Predictions of a model fitted to DFT.

[ML-r²SCAN] Si4Al in I4/m, no. 87: elastic modulus c13 = 56 GPa
[ML-r²SCAN] Cu2Mg4Y9Si6 in Ibam, no. 72: elastic modulus c13 = 38 GPa
[ML-r²SCAN+U+rVV10] Mn4Na6Cs3F17 in I4/mmm, no. 139: elastic modulus c13 = 34 GPa
[ML-r²SCAN+U] NbNiO4 in C2/m, no. 12: elastic modulus c13 = 115 GPa
[ML-r²SCAN+U] Cu3Cr4P6O24 in P-1, no. 2: elastic modulus c13 = 97 GPa
[ML-r²SCAN] Zn3PdMg2 in R-3m, no. 166: elastic modulus c13 = 55 GPa
[ML-r²SCAN] La3Mg2Ca9 in Immm: elastic modulus c13 = 11 GPa
[ML-r²SCAN] Ga2TiBF10 in P4_2/mmc, no. 131: elastic modulus c13 = 41 GPa
[ML-r²SCAN+U+rVV10] Fe2FrCl7 in P2_1/m, no. 11: elastic modulus c13 = 8 GPa
[ML-r²SCAN] KNiS2 in Cc, no. 9: elastic modulus c13 = 17 GPa
[ML-r²SCAN+rVV10] NbSbS4 in P2/m, no. 10: elastic modulus c13 = 12 GPa
[ML-r²SCAN] Ti2Al2Cr4CuC3 in C2/m: elastic modulus c13 = 76 GPa
[ML-r²SCAN+rVV10] SiH7Pa7O4 in P-1, no. 2: elastic modulus c13 = 78 GPa
[ML-r²SCAN] Ti4CrNb5 in P4/mmm, no. 123: elastic modulus c13 = 110 GPa
[ML-r²SCAN] Pt5Zn4Ga in P4/mmm: elastic modulus c13 = 168 GPa
[ML-r²SCAN] Nb4Ta5Zr in P4/mmm, no. 123: elastic modulus c13 = 134 GPa
[ML-r²SCAN] Ni5Mn25Mg2Dy2 in P-4m2, no. 115: elastic modulus c13 = 44 GPa
[ML-r²SCAN+rVV10] Rb3YTh3MgTe12Au4 in P-1: elastic modulus c13 = 18 GPa
[ML-r²SCAN] Ni3Sr4Si in Pmm2, no. 25: elastic modulus c13 = 22 GPa
[ML-r²SCAN+rVV10] BiYTe2 in P-3m1, no. 164: elastic modulus c13 = 24 GPa
[ML-r²SCAN] Sr2Pt4Al3Sn in P-4m2: elastic modulus c13 = 98 GPa
[ML-r²SCAN] Cu9Co2Fe3Al6 in P3m1, no. 156: elastic modulus c13 = 75 GPa
[ML-r²SCAN+rVV10] C10H8TlCl2I2N2 in P2_1/c, no. 14: elastic modulus c13 = 8 GPa
[ML-r²SCAN] Sc4Cu3 in I4/mmm: elastic modulus c13 = 61 GPa
[ML-r²SCAN] Ni3Co4Ge in P4/mmm: elastic modulus c13 = 176 GPa
[ML-r²SCAN] Cu2Ir2Ca in I4/mmm, no. 139: elastic modulus c13 = 110 GPa
[ML-r²SCAN] ordered Ba0.5Ca1.5Ge5O3N6 in P1, no. 1: elastic modulus c13 = 66 GPa
[ML-r²SCAN+U] ScMoO4 in C2/c: elastic modulus c13 = 129 GPa
[ML-r²SCAN] Ni5Mn in Cmmm, no. 65: elastic modulus c13 = 154 GPa
[ML-r²SCAN] YbSeO3F in P2_1/c, no. 14: elastic modulus c13 = 49 GPa
[ML-r²SCAN] Ir11Ni9CuZn9Al4 in Cm, no. 8: elastic modulus c13 = 152 GPa
[ML-r²SCAN] PtIrYSi2 in P-42_1m, no. 113: elastic modulus c13 = 134 GPa